Task: estimate the ML-r2SCAN result for CaPdCu4 [I422].
Answer: square root of the mean-square Fermi velocity 6.91 ×10⁵ m/s

Q: What does ML-r2SCAN+rVV10 give for SrSb2F12 [No. 2]?
A: The vibrational Helmholtz energy A_vib at 200 K is 39.5 meV atom⁻¹.

Task: estimate the ML-r2SCAN result for terbium oxyselenide [No. 164] (temperature: 300 K).
Answer: phonon frequency at which cumulative κ_lat reaches 90% of the total 140 cm⁻¹

Q: What does ML-r2SCAN give for BaTiAl3 [I4mm]?
A: The reflectance at 650 nm is 53.1 %.